Values estimated by a neural network (not first-principles results):

Formula & Symmetry & Functional & RI at 589 nm \\
\hline
In₂ScAlSe₆ & P-1, triclinic & ML-r2SCAN+rVV10 shifted to the HSE06 gap & 3.00 \\
C₁₈H₁₈OSi & P2₁, monoclinic & ML-r2SCAN+rVV10 shifted to the HSE06 gap & 1.86 \\
Ba₂MgPtCl₂F₆ & I2₁3, cubic & ML-r2SCAN shifted to the HSE06 gap & 1.70 \\
Ga₂GeTe₈As₅P & R3, rhombohedral & ML-r2SCAN+rVV10 shifted to the HSE06 gap & 5.01 \\
Cs₃RbIn₄ & R3, rhombohedral & an ML model of an independent-particle absorption spectrum (r2SCAN, shifted to HSE06's gap) & 3.20 \\
MgZnPdO₄ & Imma, orthorhombic & ML-r2SCAN shifted to the HSE06 gap & 2.47 \\
C₃₀H₂₈Br₂N₄O₂Pt & P-1, triclinic & ML-r2SCAN+rVV10 shifted to the HSE06 gap & 1.98 \\
SrSiN₂ & P2₁/c, monoclinic & ML-r2SCAN shifted to the HSE06 gap & 2.11 \\